At the ML-r²SCAN level, LaPtPd5 (P4/mmm) shows an elastic constant (C13) of 119 GPa.